| crystal | space group | system | functional | ΔM_tot [Bohr magnetons] |
|---|---|---|---|---|
| monoclinic Fe₃Co₅ | C2 | neutral Co vacancy, Co-rich conditions | ML-r2SCAN | -1.6 |
| orthorhombic PdGa | Pnma | neutral Ga vacancy, Ga-rich conditions | ML-r2SCAN | 0.0 |